Estimated by a model fitted to DFT

{"formula": "HfO2", "case": "+2 state of the Cr interstitial, monoclinic", "xc": "ML-predicted HSE06", "energy barrier for diffusion (excluding formation) [eV]": 2.92}